formula  symmetry  functional  dip reflectivity R_dip [%]
VWMg₂  P4/mmm  ML-r2SCAN meta-GGA  51.6
TaVZnGa₇Cu  Pmmm  ML-r2SCAN meta-GGA  55.4
Nb₃Rh₄Sn₂  C2/m  ML-r2SCAN meta-GGA  52.6
Sc₃Fe₂PdRh₃  P-62m  ML-r2SCAN meta-GGA  50.6
Ti₃Ni₄Sn₂  P-3m1  ML-r2SCAN meta-GGA  46.3
Mn2TaIn  P4/mmm  ML-r2SCAN meta-GGA  45.8
Sc4CoAu3  P4/mmm  ML-r2SCAN meta-GGA  32.8
CeMgCu₂Ge₂  P-3m1  ML-r2SCAN meta-GGA  43.3
Ba₄Au₃Ga  Pmm2  ML-r2SCAN meta-GGA  27.0
AuRuGa₃  Pm-3m  ML-r2SCAN meta-GGA  40.2
Co₃Ag₄Te₄Pt  P1  ML-r2SCAN meta-GGA  42.2
La2AuZn2  C2/m  ML-r2SCAN meta-GGA  50.3
Ag₃Mg₇Al₂  R-3m  ML-r2SCAN meta-GGA  76.7
Sr₄Mg₃Ag  P4/mmm  ML-r2SCAN meta-GGA  48.1
Ba₉Sr₂La₆Y₃In₂₄  P-62m  ML-r2SCAN meta-GGA  50.9
Y₂Pt₄SnGe₃  P-4m2  ML-r2SCAN meta-GGA  38.2
ZrNiAu₂  P4mm  ML-r2SCAN meta-GGA  45.6
PdSnZnGa  F-43m  ML-r2SCAN meta-GGA  65.6
TaAsCS₂  P3m1  ML-r²SCAN+rVV10  27.1
Ti4CSb2Si  P-3m1  ML-r2SCAN meta-GGA  43.8
La18Co3Si6Ni3Pt8  I4/mmm  ML-r2SCAN meta-GGA  43.4
Ta₃Ti₁₀Bi₂Te₃O  P1  ML-r2SCAN meta-GGA  45.7
CuGe₈Br  Cmmm  ML-r2SCAN meta-GGA  37.4
Ca2Cu3CoGa4  P-4m2  ML-r2SCAN meta-GGA  55.6
LaGa  Pm-3m  ML-r2SCAN meta-GGA  59.2
Cu₃GeTe₂S₂  C2  ML-r2SCAN meta-GGA  21.8
Ca3Zr3Bi11Sb4  P-6m2  ML-r²SCAN+rVV10  53.6
Ba₂Ag₃AuSb₄  P-4m2  ML-r2SCAN meta-GGA  36.1
LaTi₁₁Au  C2/m  ML-r2SCAN meta-GGA  53.8
V₈Cr₂Co  C2/m  ML-r2SCAN meta-GGA  56.6
CaRu2OAs  I4mm  ML-r2SCAN meta-GGA  38.4
Ba₇Au₂In₂  Cmmm  ML-r2SCAN meta-GGA  36.1